Estimated by a model fitted to DFT

Pm-3m MgAg(110) on Pm-3m SrMg(111) / ML-predicted r2SCAN+rVV10 / work of separation per unit area: 1.46 J/m2
Pm-3n Nb3Ge(110) on Pbcn CaNb2O6(010) / ML-predicted r2SCAN+rVV10 (remark: this method failed a lab check: work of separation) / work of separation per unit area: 1.93 J/m2
cubic Rb₂SnCl₆(111)/rhombohedral RbTmO₂(0001) junction / ML-predicted r2SCAN+rVV10 / work of separation per unit area: 0.32 J/m2
hexagonal Nb₂GaC(0001)/rhombohedral InSe(0001) junction / ML-predicted r2SCAN+rVV10 (remark: this method failed a lab check: work of separation) / work of separation per unit area: 2.23 J/m2